Estimates for ideal, clean interfaces

[ML-r²SCAN+rVV10] NiSi2(110) on top of SnTe(110) (remark: this method failed a lab check: work of separation): interfacial work of separation = 0.84 J/m2
[ML-r²SCAN+rVV10] Ru7B3(10-10) on top of In(101): interfacial work of separation = 2.95 J/m2
[ML-r²SCAN+rVV10] interface between CuAu(101) and corundum-structured Ga2O3(11−20) (remark: this method failed a lab check: a work of adhesion's change between two substrates): interfacial work of separation = 1.34 J/m2
[ML-r²SCAN+rVV10] WSi2(110) on top of Na2Te(111) (remark: this method failed a lab check: work of separation): interfacial work of separation = 0.66 J/m2
[ML-r²SCAN+rVV10] Ra(110) on top of TiSi2(001) (Cmcm): interfacial work of separation = 1.28 J/m2
[ML-r²SCAN+rVV10] P-3m1 BaMg2Bi2(0001) on P42/mbc SeO2(100): interfacial work of separation = 0.88 J/m2
[ML-r²SCAN+rVV10] cubic C(110) on top of YScO3(100): interfacial work of separation = 1.34 J/m2
[ML-r²SCAN+rVV10] SrN6(011) on top of LiI(100): interfacial work of separation = 0.35 J/m2